Machine-learning estimates, not calculations

{"formula": "CaF2", "sg": "Fm-3m", "case": "In on Ca's site next to Ta on Ca's site", "xc": "estimated HSE06", "association energy (In_Ca^- + Ta_Ca^2- -> (In_Ca-Ta_Ca)^3-, positive means attraction) [eV]": 0.19}
{"formula": "zinc-blende SiGe", "case": "H–Cu complex (H_i–Cu_Si), ordered alloy", "xc": "surrogate HSE06", "association energy (Cu_Si^- + H_i^- -> (Cu_Si-H_i)^2-, positive means attraction) [eV]": 0.9}
{"formula": "cadmium telluride", "sg": "No. 216", "case": "Ar hopping between interstitial positions, zinc-blende, neutral", "xc": "ML-predicted HSE06", "migration barrier [eV]": 0.76}
{"formula": "2H-MoS2", "sg": "P63/mmc", "case": "Al on Mo's site next to Ga on S's site", "xc": "surrogate HSE06", "remark": "shallow levels aren't counted", "(0/−) charge transition level below the CBM [eV]": 0.99}
{"formula": "4H-silicon carbide", "case": "complex formed by vanadium substituting for Si and Sn substituting for Si", "xc": "ML-HSE06", "remark": "shallow levels aren't counted", "(+/0) charge transition level above the VBM [eV]": 1.11}
{"formula": "HZO", "sg": "No. 7", "case": "Ta–Ga complex (Ta_Hf–Ga_Zr), ordered alloy", "xc": "surrogate HSE06", "remark": "shallow levels aren't counted", "(2+/+) charge transition level below the CBM [eV]": 5.15}
{"formula": "germanium", "sg": "No. 227", "case": "Ta hopping between interstitial positions, diamond-cubic, +1 charge state", "xc": "ML-estimated r2SCAN", "migration barrier [eV]": 1.67}
{"formula": "rutile GeO2", "sg": "P42/mnm", "case": "La on Ge's site next to interstitial F", "xc": "ML-HSE06", "association energy (La_Ge^- + F_i^0 -> (La_Ge-F_i)^-, positive means attraction) [eV]": 0.89}
{"formula": "wurtzite aluminum nitride", "sg": "No. 186", "case": "Te–Si complex (Te_N–Si_Al)", "xc": "surrogate HSE06", "association energy (Si_Al^+ + Te_N^- -> (Si_Al-Te_N)^0, positive means attraction) [eV]": 1.96}
{"formula": "corundum (alumina)", "case": "O–Sc complex (O_i–Sc_Al)", "xc": "ML-HSE06", "remark": "shallow levels aren't counted", "(+/0) charge transition level below the CBM [eV]": 6.91}
{"formula": "ceria (CeO2)", "case": "Sc–F complex (Sc_Ce–F_O)", "xc": "surrogate HSE06", "remark": "shallow levels aren't counted", "(+/0) charge transition level above the VBM [eV]": 0.68}
{"formula": "zinc-blende InP", "sg": "F-43m", "case": "Ga on P's site next to Mg on In's site", "xc": "ML-estimated HSE06", "association energy (Ga_P^0 + Mg_In^- -> (Ga_P-Mg_In)^-, positive means attraction) [eV]": 0.24}
{"formula": "cubic indium oxide", "case": "F–I complex (F_i–I_O)", "xc": "ML-predicted HSE06", "association energy (Fermi level in the middle of the gap, positive means attraction) [eV]": 0.78}
{"formula": "wurtzite zinc oxide", "case": "Ni–C complex (Ni_i–C_i)", "xc": "ML-predicted HSE06", "association energy (neutral defects, positive means attraction) [eV]": 0.69}
{"formula": "monoclinic hafnium oxide", "sg": "No. 14", "case": "H–Cu complex (H_i–Cu_i)", "xc": "estimated HSE06", "association energy (Cu_i^+ + H_i^+ -> (Cu_i-H_i)^2+, positive means attraction) [eV]": 0.02}
{"formula": "zircon (ZrSiO4)", "case": "Cl–Li complex (Cl_i–Li_Zr)", "xc": "ML-HSE06", "association energy (Li_Zr^+ + Cl_i^+ -> (Li_Zr-Cl_i)^2+, positive means attraction) [eV]": 2.11}
{"formula": "hexagonal gallium nitride", "case": "N–Cr complex (N_i–Cr_i)", "xc": "ML-predicted HSE06", "association energy (Cr_i^+ + N_i^- -> (Cr_i-N_i)^0, positive means attraction) [eV]": 2.02}
{"formula": "β-gallium oxide", "sg": "No. 12", "case": "O–N complex (O_i–N_O)", "xc": "surrogate HSE06", "association energy (Fermi level in the middle of the gap, positive means attraction) [eV]": 0.78}
{"formula": "anatase (titanium dioxide)", "case": "Sr–Hf complex (Sr_Ti–Hf_Ti)", "xc": "ML-estimated HSE06", "association energy (Fermi level in the middle of the gap, positive means attraction) [eV]": -0.07}
{"formula": "disilicon dinitride oxide", "sg": "No. 36", "case": "W hopping between interstitial positions, orthorhombic, +3 charge state", "xc": "ML-predicted HSE06", "migration barrier [eV]": 1.2}
{"formula": "CuAu-I ordered InGaAs2", "sg": "No. 115", "case": "vacancy–Ta complex (V_In–Ta_In), ordered alloy", "xc": "surrogate HSE06", "association energy (Ta_In^+ + V_In^- -> (Ta_In-V_In)^0, positive means attraction) [eV]": 1.08}
{"formula": "α-quartz silica", "sg": "No. 154", "case": "Li–As complex (Li_Si–As_Si)", "xc": "ML-HSE06", "association energy (neutral defects, positive means attraction) [eV]": 4.37}
{"formula": "rutile tin dioxide", "case": "K–P complex (K_i–P_O)", "xc": "surrogate HSE06", "remark": "shallow levels aren't counted", "(+/0) charge transition level above the VBM [eV]": 1.85}
{"formula": "Cu2O", "sg": "Pn-3m", "case": "Sr migration by the interstitial mechanism, cuprite, charge +2", "xc": "estimated HSE06", "migration barrier [eV]": 0.47}
{"formula": "antiferrodistortive strontium titanate", "case": "Zr–Y complex (Zr_Sr–Y_Ti)", "xc": "ML-estimated HSE06", "association energy (Y_Ti^- + Zr_Sr^0 -> (Y_Ti-Zr_Sr)^-, positive means attraction) [eV]": 0.06}
{"formula": "ZB gallium arsenide", "case": "Ni–As complex (Ni_i–As_Ga)", "xc": "ML-predicted HSE06", "remark": "shallow levels aren't counted", "(+/0) charge transition level above the VBM [eV]": 0.6}
{"formula": "cubic yttrium oxide", "case": "Cl–Fe complex (Cl_i–Fe_Y)", "xc": "estimated HSE06", "association energy (Fe_Y^+ + Cl_i^+ -> (Fe_Y-Cl_i)^2+, positive means attraction) [eV]": 0.5}
{"formula": "IGZO", "sg": "No. 10", "case": "Ga–P complex (Ga_i–P_Zn), ordered alloy", "xc": "estimated HSE06", "remark": "shallow levels aren't counted", "(4+/2+) charge transition level above the VBM [eV]": 1.94}
{"formula": "rhombohedral perovskite lanthanum aluminate", "case": "Li–Cu complex (Li_i–Cu_La)", "xc": "estimated HSE06", "association energy (Cu_La^0 + Li_i^+ -> (Cu_La-Li_i)^+, positive means attraction) [eV]": 0.87}
{"formula": "silicon-I", "case": "complex formed by interstitial vanadium and a Si vacancy", "xc": "surrogate HSE06", "remark": "shallow levels aren't counted", "(0/−) charge transition level above the VBM [eV]": 0.76}
{"formula": "ZrO2", "sg": "P42/nmc", "case": "Pt migration by the interstitial mechanism, tetragonal, charge +2", "xc": "estimated HSE06", "migration barrier [eV]": 2.37}
{"formula": "C", "sg": "Fd-3m", "case": "Be on C's site next to Mn on C's site", "xc": "ML-HSE06", "association energy (neutral defects, positive means attraction) [eV]": 5.85}